Values estimated by a neural network for materials that may not exist

ML-r2SCAN+U run on K₇FeNi₇F₂₅ in #62, 300 K finished: median free path of the heat carriers = 10.4 nm